Estimates, from a fitted model

For each compound: ML-estimated E_g [eV]; ML-estimated thermal conductivity [W/(m K)]; ML-estimated bulk modulus [GPa]; ML-estimated modulus of elasticity [GPa]; ML-estimated CTE [10⁻⁶/K]
O12ReY6 is 1.7 3.1 154 188 8.5
WOSe is 1.4 20 79 128 7.2
P6₃/mmc Sc₀.₉₈Tb₀.₀₂TlS₂ is 1.5 1.4 54 76 15.7
P312 LaSbPdO₆ is 2.2 4.9 131 145 6.8
RbCu₂FeSe₄ is 0.67 1.6 26.5 32.1 19.7
DyIn3Te6 is 0.74 0.59 29.2 38.1 13.6
La0.3Bi1.7S3 is 0.9 0.64 48.0 58 14.9
CaS₂O₇ is 8.1 2.6 25.3 34.3 18.7
NaInS0.1Se1.9 is 2.6 1.1 39.1 54 21.7
Rb2NaLaI6 is 3.8 0.44 11.5 14.1 34.3
Bi₄O₆S₆Ti₃ is 1.2 1.4 78 95 12.6
BeK9Ag3Sn9S25 is 2.3 0.67 22.1 29.1 21.1
SnO₀.₀₉Te₀.₉₁ is 0.27 1.6 37.6 56 18.8
Rb₀.₉Cs₀.₁GdS₂ is 3.8 1.9 43.7 64 15.6
KGa₀.₉₂In₀.₀₈Te₂ is 1.6 1.0 19.5 28.8 27.7
Pd₀.₀₂Pt₀.₉₈S₂ is 0.8 68 49.1 89 9.4
NdSb₀.₂Te₁.₈ is 0.55 1.7 58 74 15.1
Na₂PdO₃ is 1.5 5.2 97 130 17.3
Sn₂SbSe₀.₃₁S₁.₆₉I₃ is 1.6 0.48 20.3 24.7 22.1
Te₂Fe₀.₈₅Rh₀.₁₅ is 0.16 1.9 84 139 12.6
R3̄m KBiTe₂ is 0.62 0.8 28.7 40.0 22.8
Sb2ZnWO7 is 3.3 1.4 63 85 10.8
MnGeS3 is 2.3 2.7 36.1 53 12.0
Sc₃H₆₆C₂₄I₁₇N₆O₃ is 2.3 1.6 10.1 12.4 26.6
P2₁ KIn₀.₉₂Al₀.₀₈SiSe₄ is 2.7 0.78 20.2 27.7 18.9
Ti₃Pb₂Se₅O₁₈ is 3.2 1.1 47.7 76 14.4
MgGeAs₂ is 1.5 8 63 71 5.2
CdSe₃I is 2.0 0.65 25.2 31.2 19.8
Ba₁.₉Sr₀.₁CuWO₆ is 2.5 2.4 124 157 11.2
F4̄3m AlO₀.₂N₀.₈ is 5.4 32 194 283 4.2
Cu₈GeS₅.₅O₀.₅ is 1.4 0.9 83 74 13.4
Fm3̄m Rb₂NaInCl₆ is 4.7 1.0 21.5 28.4 32.3